Machine-learning estimates, not calculations

Within ML-estimated r2SCAN+rVV10, Al$_3$Sc (111) on a Ga-terminated 211 MAX-type Ti$_2$GaC (0001) substrate (remark: this method has passed no lab check, and failed one on pairs that react) is found to have an interfacial cleavage energy of 2.5 J/m2.

Pnnm PtGe2(110) on I4mm Pb2ZrTiO6(100) [perovskite (110)] was studied in ML-estimated r2SCAN+rVV10 (remark: this method failed a lab check: work of separation), where its work of separation (WoS) equals 1.3 J/m2.

Within ML-estimated r2SCAN+rVV10, a film of ScAl$_3$ (100) on La$_4$Ti$_3$O$_{12}$ (0001) (remark: this method failed a lab check: work of separation) is found to have a work of separation (WoS) of 1.2 J/m2.

a film of body-centered cubic W (111) on MgCu$_2$ (111) was studied in ML-estimated r2SCAN+rVV10, where its work of separation (WoS) equals 3.9 J/m2.

a film of ZrGe (010) on ThNi$_2$ (0001) was studied in ML-estimated r2SCAN+rVV10, where its work of separation (WoS) equals 3.8 J/m2.

Pm-3m Ni3Si(111) on P3121 GaAsO4(0001) was studied in ML-estimated r2SCAN+rVV10 (remark: this method failed a lab check: work of separation), where its work of separation (WoS) equals 1.7 J/m2.

Within ML-estimated r2SCAN+rVV10, a film of Ru$_2$Si (001) on Bi$_2$SiO$_5$ (100) (remark: this method failed a lab check: work of separation) is found to have a work of separation (WoS) of 2.2 J/m2.

a film of ScNi$_2$ (111) on ZrSiS (001) was studied in ML-estimated r2SCAN+rVV10, where its work of separation (WoS) equals 2 J/m2.

Pm-3m TbZn(110) on R3m CsGeI3(11-20) was studied in ML-estimated r2SCAN+rVV10 (remark: this method failed a lab check: work of separation), where its work of separation (WoS) equals 1.4 J/m2.

Within ML-estimated r2SCAN+rVV10, a film of Ta (100) on AgAlSe$_2$ (110) (remark: this method failed a lab check: work of separation) is found to have a work of separation (WoS) of 2.7 J/m2.

a film of LaRu$_2$ (110) on Sr$_3$BiN (110) was studied in ML-estimated r2SCAN+rVV10 (remark: this method failed a lab check: work of separation), where its work of separation (WoS) equals 2 J/m2.

a film of Nb$_3$Au (100) on CdF$_2$ (110) was studied in ML-estimated r2SCAN+rVV10 (remark: this method failed a lab check: work of separation), where its work of separation (WoS) equals 2.4 J/m2.

a film of W$_5$Si$_3$ (101) on Ta$_2$O$_5$ (100) was studied in ML-estimated r2SCAN+rVV10 (remark: this method failed a lab check: work of separation), where its work of separation (WoS) equals 1.9 J/m2.

Within ML-estimated r2SCAN+rVV10, P63/mmc Ru(10-10) on I41/a CaMoO4(101) (remark: this method failed a lab check: work of separation) is found to have a work of separation (WoS) of 1.2 J/m2.

Within ML-estimated r2SCAN+rVV10, a film of Er (0001) on GaP (110) (remark: this method failed a lab check: work of separation) is found to have a work of separation (WoS) of 2.7 J/m2.

Within ML-estimated r2SCAN+rVV10, a film of β-Co (110) on PrHg (110) is found to have a work of separation (WoS) of 3.1 J/m2.

a film of Ti$_2$GaN (0001) on SrGa$_4$ (103) was studied in ML-estimated r2SCAN+rVV10, where its work of separation (WoS) equals 3.1 J/m2.

a film of FeCo (110) on GdNbO$_4$ (110) was studied in ML-estimated r2SCAN+rVV10 (remark: this method failed a lab check: work of separation), where its work of separation (WoS) equals 1.2 J/m2.

Within ML-estimated r2SCAN+rVV10, P6/mmm ScB2(10-11) on Cmcm ScGe(111) is found to have a work of separation (WoS) of 2.6 J/m2.

Within ML-estimated r2SCAN+rVV10, Pm-3m LaMg(110) on Pm-3m CoAl(100) is found to have a work of separation (WoS) of 3.9 J/m2.

Pnma PtSi(100) on P63/mmc Ti3Al(10-10) was studied in ML-estimated r2SCAN+rVV10, where its work of separation (WoS) equals 4 J/m2.

Within ML-estimated r2SCAN+rVV10, a film of Cu$_2$GeTe$_3$ (010) on YSi (010) is found to have a work of separation (WoS) of 1.5 J/m2.

Within ML-estimated r2SCAN+rVV10, Pm-3m Sc3InN(100) on Fm-3m MnO(100) (remark: this method failed a lab check: work of separation) is found to have a work of separation (WoS) of 2.8 J/m2.

P6/mmm AlB2(0001) on P63mc AlN(0001)B was studied in ML-estimated r2SCAN+rVV10 (remark: this method failed a lab check: work of separation), where its work of separation (WoS) equals 3.2 J/m2.